Surrogate-model predictions

crystal & method & work of separation [J/m^2] \\
\hline
cubic YPd3(111) on hexagonal NbGe2(0001) & estimated r2SCAN+rVV10 & 3.1 \\